# A fitted model's guesses for materials that may not exist

An Ir-for-Te substitution in trigonal Sc1 Si1 Te3 (space group P-31m) was studied in ML-r2SCAN+rVV10 with HSE06 band edges (remark: further charges may be stable), where its transition level above valence band (+1/0) equals 0.28 eV.
A Sm-for-Cd substitution in rhombohedral ordered Cd0.25Mg0.75S (space group R3m) was studied in ML-r2SCAN with HSE06 band edges (remark: further charges may be stable; 4f levels left out), where its transition level above valence band (+1/0) equals 3.22 eV.
A F-for-O substitution in monoclinic Lu2 O6 W1 (space group P2/c) was studied in ML-r2SCAN with HSE06 band edges (remark: further charges may be stable), where its transition level above valence band (+1/0) equals 3.77 eV.
An interstitial H atom in cubic N4 Sn3 (space group Fd-3m) was studied in ML-HSE06 (remark: further charges may be stable), where its transition level above valence band (+1/0) equals 1.61 eV.
Sb on the B site in tetragonal B1 Ga1 Sb2 (space group P-4m2) was studied in ML-DD-RSH-CAM (remark: further charges may be stable), where its transition level above valence band (+1/0) equals 0.52 eV.
An interstitial H atom in cubic Mo1 N2 (space group Fd-3m) was studied in ML-HSE06 (remark: further charges may be stable), where its transition level above valence band (+1/0) equals 1.12 eV.
A Li-for-Mg substitution in tetragonal Cl2 Mg1 (space group P42/mnm) was studied in ML-HSE06 (remark: further charges may be stable), where its transition level above valence band (+1/0) equals 0.31 eV.
A C-for-Bi substitution in monoclinic Bi3 La1 Se6 (space group P21/m) was studied in ML-DD-RSH-CAM (remark: further charges may be stable), where its transition level above valence band (+1/0) equals 0.47 eV.